{"compound": "BiPS3", "space_group": "No. 62", "method": "ML-r²SCAN+rVV10", "effective mass of holes [m_0]": 1.19}
{"compound": "HfB2In", "space_group": "P4/mmm", "method": "ML-DFT-r2SCAN", "intraband plasma frequency [eV]": 5.77}
{"compound": "amorphous silicon calcium boron oxynitride (Ca/(Si+Ca+B) = 0.35, B/(Si+Ca+B) = 0.17, N/(N+O) = 0.34)", "method": "ML-r²SCAN+rVV10", "remark": "a learned potential made the glass", "mass density [g cm⁻³]": 2.72}
{"compound": "CdSiP2", "space_group": "No. 122", "system": "Cd interstitial migration, ion charge: 2, path: the easiest", "method": "ML-r²SCAN on a learned potential's paths", "activation energy for migration [eV]": 0.16}
{"compound": "AgI", "space_group": "No. 186", "system": "(10-10) slab", "method": "ML-r²SCAN+rVV10", "IP [eV]": 5.99}
{"compound": "Ca2MgSeS2", "space_group": "P3m1", "method": "ML-DFT-r2SCAN", "εs": 12.6}
{"compound": "a-Se0.53Sb0.25Te0.22", "method": "ML-r²SCAN+D3", "remark": "a learned potential made the glass", "ΔEf [eV atom⁻¹]": -0.06}
{"compound": "amorphous La71Hf22Se4Pb3 oxide", "method": "ML-r²SCAN+rVV10", "remark": "a learned potential made the glass", "E-modulus [GPa]": 86}